Rb2HgSnSe4 (I-42m) was studied in ML-r2SCAN+rVV10, where its effective mass of a hole (m*$_{h}$) equals 1.24 mₑ.
Ra4SbAsO (Cmcm) was studied in ML-r2SCAN+rVV10, where its effective mass of a hole (m*$_{h}$) equals 0.44 mₑ.
C$_{11}$H$_{10}$MoNO$_{4}$Mg (No. 2) was studied in ML-r2SCAN+rVV10, where its effective mass of a hole (m*$_{h}$) equals 17.7 mₑ.
IrTe$_{6}$Cl$_{3}$ (No. 167) was studied in ML-r2SCAN+rVV10, where its effective mass of a hole (m*$_{h}$) equals 0.91 mₑ.
K$_{2}$SnZnF$_{6}$ (No. 123) was studied in ML-r2SCAN+rVV10, averaged at 300 K, where its direction-averaged hole mass equals 0.97 mₑ.
MnPtCl$_{6}$ (No. 69) was studied in ML-r2SCAN+U+rVV10, where its effective mass of a hole (m*$_{h}$) equals 3.7 mₑ.
Within ML-r2SCAN meta-GGA, KTiOF$_{3}$ (No. 40) is found to have an effective mass of a hole (m*$_{h}$) of 4.2 mₑ.
LiIn$_{2}$SbTe$_{2}$ (No. 119) was studied in ML-HSE06 with spin-orbit coupling where it matters, averaged at 300 K, over all directions, where its HSE06 mean hole effective mass m$_{h}$* equals 0.46 mₑ.
Within ML-r2SCAN+rVV10, H12C9N6O5 (R-3m) is found to have an effective mass of a hole (m*$_{h}$) of 6.4 mₑ.
Within ML-r2SCAN meta-GGA, AgAlGeS$_{4}$ (No. 82) is found to have an effective mass of a hole (m*$_{h}$) of 2.29 mₑ.
Within ML-r2SCAN+rVV10, C$_{6}$H$_{18}$Cl$_{2}$N$_{6}$Hf (No. 14) is found to have an effective mass of a hole (m*$_{h}$) of 8.6 mₑ.
Within ML-r2SCAN+rVV10, Cs$_{3}$KNa$_{2}$As$_{2}$ (No. 156) is found to have an effective mass of a hole (m*$_{h}$) of 3.2 mₑ.
Lu$_{3}$NbO$_{7}$ (No. 8) was studied in ML-r2SCAN meta-GGA, where its effective mass of a hole (m*$_{h}$) equals 2.42 mₑ.
CsNbTlI$_{5}$Br$_{4}$ (No. 41) was studied in ML-r2SCAN+rVV10, where its effective mass of a hole (m*$_{h}$) equals 1.14 mₑ.
Within ML-r2SCAN+U+rVV10, TiBr$_{2}$ (No. 164) is found to have an effective mass of a hole (m*$_{h}$) of 7.6 mₑ.
Cs$_{2}$ZnPu$_{3}$O$_{12}$ (No. 89) was studied in ML-r2SCAN meta-GGA, where its effective mass of a hole (m*$_{h}$) equals 13.5 mₑ.